{"formula": "MgP2", "sg": "Cmce", "xc": "ML-r2SCAN and r2SCAN+rVV10", "ionic dielectric constant": 7}
{"formula": "CuPbS₃Sc", "sg": "#63", "xc": "ML-r2SCAN and r2SCAN+rVV10", "ionic dielectric constant": 32}